Surrogate-model predictions for possibly hypothetical materials (not simulated directly)

Compound	Space group	Case	Functional	Remark	Result
In3Si on amorphous Al2O3	-	-	ML-r2SCAN	a learned potential made the glass; this method failed a lab check	effective work function 3.98 eV
film of LaPt2 on SiGe (110)	-	-	ML-r2SCAN	-	interface energy 0.08 J/m²
KLiSn2Te3	P1	-	ML-HSE06 with spin-orbit coupling where it matters, over all directions	-	electron effective mass 0.35 m_e
AlMg2La4Ca4	P-4m2	-	ML-r2SCAN	-	bulk modulus 27.7 GPa
VLiNa2O4	P-1	-	ML-HSE06, on the structure from r2SCAN	-	electronic permittivity 2.65
film of ScRh3 on GaN (10-10)	-	-	ML-r2SCAN	-	interface energy 0.85 J/m²
C5H8OBr2Cl4	C2/c	(10-1) surface plane	ML-r2SCAN+rVV10	-	surface energy 0.13 J/m2
SrClF3	P-6m2	-	ML-PBE0	-	electronic permittivity 2.45
CoAs8H18C11N2O16	R3	-	ML-r2SCAN+rVV10 and HSE06	-	electronic permittivity 2.94
NiMn3Ti3Hf6S18	Cmmm	-	ML-r2SCAN	-	estimated band gap 0.00 eV
Au with Pd in solid solution (600 K)	-	-	ML-r2SCAN	-	free energy of segregation to grain boundaries -0.06 eV
PuAg2K2S4	C2/m	-	ML-HSE06	-	electronic permittivity 5.67
film of V3Rh on SiGe (110)	-	-	ML-r2SCAN	-	interface energy 0.51 J/m²
ZnSr3Ge4O12	Pm	-	ML-r2SCAN	-	mean lattice thermal conductivity with one isotope of each element at 300 K by the Boltzmann equation in r2SCAN 4.3 W/(m K)
F-43m BeSe(111)A on C2/m MnPS3(001)	-	-	ML-r2SCAN+rVV10 with HSE06 band edges	-	valence offset (film less substrate) 1.73 eV
Mg3Y2P4	P-6m2	-	ML-r2SCAN+rVV10	without LO-TO splitting	highest zone-center phonon 392 cm-1